{"compound": "orthorhombic iron cobalt germanide (Fe2Co3Ge)", "space_group": "Cmmm", "system": "(110) surface", "method": "an ML model of the study of adsorption in HSE06+D4 (starting from r²SCAN's structures)", "hydrogen adsorption energy E_ads at the HSE06-D4 level [eV]": -0.80}
{"compound": "AuLa/a-ZrO2, with 2 O/nm² at the interface", "method": "ML-r²SCAN", "remark": "a learned potential made the glass", "rigid work of separation [J/m^2]": 3.63}
{"compound": "Hf3TaSb4", "space_group": "R3", "system": "Ta and Hf on each other's sites, charge: 0", "method": "ML-r²SCAN", "defect formation energy E_form of a closely spaced antisite pair [eV]": 0.27}
{"compound": "orthorhombic Ag-Zn compound AgZn3", "space_group": "Pmmn", "system": "(021) surface", "method": "ML-RPBE", "E_ad of H using RPBE [eV]": 0.37}
{"compound": "β-NaFeO2-type LISe", "system": "Se-on-In antisite", "method": "ML-HSE", "remark": "further charges may be stable", "trap level E_t − E_v (0/+) [eV]": 1.05}
{"compound": "amorphous B0.67Ge0.33O1.665", "method": "ML-r²SCAN with HSE06's shift", "remark": "a learned potential made the glass; this method failed a lab check", "estimated optical band gap E_g from the Tauc plot [eV]": 6.17}
{"compound": "CsLiHfSe3", "space_group": "P21/m", "method": "ML-r²SCAN+rVV10", "B_0 [GPa]": 31.5}
{"compound": "monoclinic ordered Zr0.25Ti0.75Ag2Te3", "space_group": "C2/m", "method": "ML-r²SCAN", "isotopically pure average lattice thermal conductivity at 300 K (r2SCAN, BTE) [W m⁻¹ K⁻¹]": 0.57}